- tetragonal ClCuO2Sr2 [I422, tetragonal], N(O) defect: ML-r2SCAN with HSE06 band edges (remark: further charges may be stable) transition level above valence band (0/-1) 2.2 eV
- PbTi3O7 [P21/m], Ga on Ti's site: ML-HSE06 (remark: further charges may be stable) transition level above valence band (0/-1) 0.4 eV
- CdMgTe2 [I-42d], interstitial Te: ML-r2SCAN+rVV10 with HSE06 band edges (remark: further charges may be stable) transition level above valence band (0/-1) 2.1 eV
- tetragonal CuGa3Sb2Se2 [P-4m2, tetragonal], Mg(Ga) defect: ML-HSE06 (remark: further charges may be stable) transition level above valence band (0/-1) 0.0 eV
- orthorhombic GaNaOSe [Pmc21, orthorhombic], Co(Se) defect: ML-HSE06 (remark: further charges may be stable) transition level above valence band (0/-1) 2.5 eV
- tetragonal Al2AsSb [P-4m2, tetragonal], O(Sb) defect: ML-HSE06 (remark: further charges may be stable) transition level above valence band (0/-1) 0.4 eV
- LiCuCO3 [P21/c], Zn on Cu's site: ML-r2SCAN with HSE06 band edges (remark: further charges may be stable) transition level above valence band (0/-1) 2.0 eV
- CdGa2Se4 [C2/m], interstitial Se: ML-r2SCAN+rVV10 with HSE06 band edges (remark: further charges may be stable) transition level above valence band (0/-1) 1.2 eV
- TaI2Cl2 [Immm], N on Cl's site: ML-HSE06 (remark: further charges may be stable) transition level above valence band (0/-1) 1.2 eV
- Rb5OBrCl2 [Immm], interstitial H: ML-HSE06 (remark: further charges may be stable) transition level above valence band (0/-1) 2.2 eV
- orthorhombic Ba2Sb2Zn [Ibam, orthorhombic], Zn(Sb) defect: ML-DD-RSH-CAM (remark: further charges may be stable) transition level above valence band (0/-1) 0.8 eV
- MgZn2BeTe4 [I-4], Mg vacancy: ML-HSE06 (remark: further charges may be stable) transition level above valence band (0/-1) 0.5 eV
- tetragonal As2BGa [I-42d, tetragonal], Al(B) defect: ML-r2SCAN+rVV10 with HSE06 band edges (remark: further charges may be stable) transition level above valence band (0/-1) 1.8 eV
- orthorhombic selenious anhydride [Fdd2, orthorhombic], Sb(Se) defect: ML-r2SCAN with HSE06 band edges (remark: further charges may be stable) transition level above valence band (0/-1) 2.1 eV
- InTaO4 [P2/c], W on Ta's site: ML-HSE06 (remark: further charges may be stable) transition level above valence band (0/-1) 4.6 eV
- orthorhombic Ba2Sn [Pnma, orthorhombic], K(Ba) defect: ML-r2SCAN with HSE06 band edges (remark: further charges may be stable) transition level above valence band (0/-1) 0.0 eV
- trigonal Bi2O6Zn [P-31m, trigonal], C(O) defect: ML-r2SCAN+rVV10 with HSE06 band edges (remark: further charges may be stable) transition level above valence band (0/-1) 1.8 eV
- orthorhombic BeGeH12K3N7 [Pmc21, orthorhombic], V(K) defect: ML-r2SCAN with HSE06 band edges (remark: further charges may be stable) transition level above valence band (0/-1) 1.5 eV
- Sr3Al2N4 [C2/c], interstitial N: ML-r2SCAN with HSE06 band edges (remark: further charges may be stable) transition level above valence band (0/-1) 1.7 eV
- monoclinic Ga3InN4 [Cm, monoclinic], V(Ga) defect: ML-HSE06 (remark: further charges may be stable) transition level above valence band (0/-1) 1.3 eV
- rhombohedral Al2CaGe2O8 [R3, rhombohedral], Al(Ge) defect: ML-DD-RSH-CAM (remark: further charges may be stable) transition level above valence band (0/-1) 3.5 eV
- orthorhombic Cu6Ge2KO8 [Pbcm, orthorhombic], Ba(K) defect: ML-HSE06 (remark: further charges may be stable) transition level above valence band (0/-1) 2.2 eV
- InGa7N8 [Cm], Mg on In's site: ML-DD-RSH-CAM (remark: further charges may be stable) transition level above valence band (0/-1) 0.4 eV
- monoclinic Be3SSe2 [Cc, monoclinic], S(Be) defect: ML-HSE06 (remark: further charges may be stable) transition level above valence band (0/-1) 2.1 eV
- orthorhombic AlCa3P3 [Pnma, orthorhombic], Co(Al) defect: ML-HSE06 (remark: further charges may be stable) transition level above valence band (0/-1) 0.3 eV
- orthorhombic GeHf3O8 [C222, orthorhombic], Al(Hf) defect: ML-r2SCAN with HSE06 band edges (remark: further charges may be stable) transition level above valence band (0/-1) 1.3 eV
- cubic BaMoO6RbSc [F-43m, cubic], V(Mo) defect: ML-HSE06 (remark: further charges may be stable) transition level above valence band (0/-1) 1.6 eV
- monoclinic GeSe4Sn3 [Pm, monoclinic], P(Se) defect: ML-HSE06 (remark: further charges may be stable) transition level above valence band (0/-1) 0.0 eV
- Na2U2O7 [P-1], interstitial O: ML-r2SCAN with HSE06 band edges (remark: further charges may be stable) transition level above valence band (0/-1) 2.0 eV
- YN [Fm-3m], interstitial N: ML-DD-RSH-CAM (remark: further charges may be stable) transition level above valence band (0/-1) 0.9 eV
- rhombohedral BCl2O3RbZn2 [R32, rhombohedral], Li(Zn) defect: ML-DD-RSH-CAM (remark: further charges may be stable) transition level above valence band (0/-1) 3.1 eV
- monoclinic Ga2O7Si2 [P21/c, monoclinic], Ni(Ga) defect: ML-HSE06 (remark: further charges may be stable) transition level above valence band (0/-1) 1.8 eV